Machine-learning estimates, not calculations

Q: What does surrogate r2SCAN+rVV10 give for Fm-3m HoTe(100) on I4/mmm WSi2(001)?
A: The W_sep is 1.77 J m-2.

Q: What does surrogate r2SCAN+rVV10 give for the Ca(100)/Co2Al9(001) interface?
A: The W_sep is 1.92 J m-2.

Task: estimate the surrogate r2SCAN+rVV10 result for the Lu(10-10)/PaAs(100) interface.
Answer: W_sep 2.36 J m-2

Q: What does surrogate r2SCAN+rVV10 give for the V3Ge(100)/Cs2ZrCl6(100) interface (remark: this method failed a lab check: work of separation)?
A: The W_sep is 0.36 J m-2.